Rough figures, taken from calculations and perturbed at random

Calculations on substitutional Nb on the Hf site with a single Y atom replacing Hf as its nearest neighbour in monoclinic HfO2 with approximate HSE06 yield a binding energy (positive if they attract) (Fermi level at mid-gap) of 0.43 eV.